Machine-learning estimates, not calculations

* Pt3Sn(111) in contact with MnP-structured IrSi(011): ML-predicted r2SCAN+rVV10 (remark: this method has passed no lab check, and failed one on pairs that react) work of separation W_sep 3.01 J/m^2
* orthorhombic Cu2GeTe3(121) on cubic Li2Se(110): ML-predicted r2SCAN+rVV10 (remark: this method failed a lab check: work of separation) work of separation W_sep 0.4 J/m^2
* orthorhombic SrNbO3(100) on tetragonal CuGaS2(101): ML-predicted r2SCAN+rVV10 (remark: this method failed a lab check: work of separation) work of separation W_sep 1.66 J/m^2
* tetragonal Pd4Se(100) on bcc V(110): ML-predicted r2SCAN+rVV10 work of separation W_sep 4.92 J/m^2
* cubic TiNiSn(110) on rhombohedral RbLaS2(10-14): ML-predicted r2SCAN+rVV10 work of separation W_sep 1.1 J/m^2
* cubic TiW(100) [bcc (100)] on hexagonal BeO(11-20): ML-predicted r2SCAN+rVV10 (remark: this method failed a lab check: work of separation) work of separation W_sep 2.29 J/m^2
* P63/mmc Os(0001) on Fm-3m LaMg3(111): ML-predicted r2SCAN+rVV10 work of separation W_sep 3.32 J/m^2
* tetragonal HfO2(001) on tetragonal BaS3(001): ML-predicted r2SCAN+rVV10 work of separation W_sep 0.6 J/m^2
* cubic YZn(111) on monoclinic In2Ge2O7(110): ML-predicted r2SCAN+rVV10 (remark: this method failed a lab check: work of separation) work of separation W_sep 2.69 J/m^2
* tetragonal WB(001) on half-Heusler ZrCoBi(100): ML-predicted r2SCAN+rVV10 (remark: this method failed a lab check: work of separation) work of separation W_sep 3.13 J/m^2
* Pm-3m TlBr(110) on F-43m SiC(100): ML-predicted r2SCAN+rVV10 work of separation W_sep 1.27 J/m^2
* cubic Laves phase ScNi2(100) on cubic Lu2Ti2O7(100): ML-predicted r2SCAN+rVV10 (remark: this method failed a lab check: work of separation) work of separation W_sep 2.75 J/m^2
* hexagonal YGa2(10-11) on orthorhombic InGaN2(010) [wurtzite (10-10)]: ML-predicted r2SCAN+rVV10 (remark: this method failed a lab check: work of separation) work of separation W_sep 2.04 J/m^2
* Pm-3m LaSn3(100) on Fm-3m TmN(100): ML-predicted r2SCAN+rVV10 (remark: this method failed a lab check: work of separation) work of separation W_sep 1.56 J/m^2
* perovskite SrBiO3(010) on SiC(110) (F-43m): ML-predicted r2SCAN+rVV10 work of separation W_sep 2.85 J/m^2
* Ni(111) in contact with rhombohedral perovskite-structured LaAlO3(11−20): ML-predicted r2SCAN+rVV10 (remark: this method failed a lab check: a work of adhesion's change between two substrates) work of separation W_sep 1.45 J/m^2